formula; symmetry; theory; remark; result
monoclinic AlTa(PO4)2(SO4); Cc; ML-r2SCAN; without LO-TO splitting; maximum zone-center phonon frequency (no LO-TO splitting) 1347 cm^-1
YZn3/Si(001) metal-semiconductor junction; -; ML-r2SCAN with HSE06 band edges; this method failed a lab check; electron Schottky barrier 0.15 eV
cubic boron oxide (B2O3); P-43n; ML-HSE06; -; electronic part of the relative permittivity (εel) 2.51
P-3m1 Zr5Te6(11-20) on Pnma SrY2O4(001); -; ML-r2SCAN+rVV10; this method failed a lab check; work of separation 1.23 J m⁻²